Surrogate-model predictions for real and hypothetical materials (not calculations)

We ran ML-HSE on amorphous Al54Ti33As13 oxide (remark: a learned potential made the glass) and found that its predicted band gap including tail states is 4.32 eV.

We ran ML-r²SCAN on monoclinic Na4Se6Si2Sn [C2, #5] and found that its electron band mass is 0.64 m₀.